Machine-learning estimates, not calculations

monoclinic HfO2 in P21/c, Cd on Hf's site next to Ta on Hf's site / ML-DFT-HSE06 / binding energy for Cd(Hf)′′ + Ta(Hf)′ ⇌ (Cd(Hf)-Ta(Hf))′′′ (positive = bound): -0.25 eV
4H-SiC in P6_3mc, no. 186, (Sn(Si) + N(i)) complex / ML-estimated DFT-HSE06 / binding energy for neutral defects (positive = bound): -0.21 eV